Values estimated by a neural network for known or invented materials (not calculations):

| Formula | Symmetry | Theory | Plasma energy [eV] |
|---|---|---|---|
| Al1 Ru7 | Fm-3m, #225 | ML-r2SCAN meta-GGA | 6.8 |